Surrogate-model predictions

compound & theory & remark & W_sep [J/m^2] \\
\hline
bcc W(110) on a tetragonal Li2CN2(101) substrate & estimated r2SCAN+rVV10 & this method failed a lab check: work of separation & 0.59 \\